Estimates, from a fitted model

Columns: ML-estimated thermal expansion coefficient α [10⁻⁶/K]; ML-estimated total thermal conductivity [W/(m K)]; ML-estimated elastic modulus [GPa]
MgMn₀.₀₅Co₀.₉₅SiO₄: 9.7 3.93 191
Zr₂Sn: 9.6 15.3 165
MgHf₂O₅: 6.7 7.1 217
NdAlSi2: 11.8 23.7 102
FeHg₈: 30.2 9.8 24.9
TiHfCl₇: 24.4 1.08 21.8
LaZn₃GaP₃Sb: 11.2 2.30 97
FeNi₁₆Au₆: 13.7 48.8 166
ZnB₂C₂: 7.3 20.1 268
VCuO₃: 10.1 2.88 93
NaTa6AlGe6O26: 4.4 2.29 132
LaCS₃Cl: 16.3 1.27 41.6
CrSi₃SnO₁₀: 4.7 4.88 145
Na₀.₉Nd₀.₁ (No. 194): 51.0 39.5 7.4
EuCuOTe (No. 129): 15.4 2.15 64
Mn₀.₈Fe₁.₂N₀.₉₁: 15.3 7.6 219
NaCr(SiS₃)₂: 13.9 1.51 52
AuBe₁₃: 9.9 68 264
Ta₀.₁₅Ti₀.₈₅B₂: 6.8 81 573
Hf₂SiS (No. 194): 8.8 24.9 209
Ga6As: 14.7 17.0 84
Ca(OH)I·4H₂O: 24.3 1.46 27.6
Ca₅P₃O₁₂.₈₉H₀.₈₉F₀.₀₉Cl₀.₀₃₆Br₀.₀₀₄: 13.4 2.03 102
Co₆Te₂O₁₅: 7.6 10.4 243
Cs₃N: 35.6 0.77 10.2
Cd₀.₉₄Mg₀.₀₆ (No. 194): 29.6 59 54
Pb₀.₂Mn₀.₀₀₁Ge₁.₇₉₉O₃ (No. 62): 9.8 3.39 78
FeCoNiC: 9.4 18.0 185
HfCoInC: 9.9 19.1 193
Ga₀.₉₄Te₀.₀₆ (No. 64): 18.8 26.9 76
Al(BO₂)₃: 8.8 10.5 214
RbAsO3: 28.6 2.18 37.4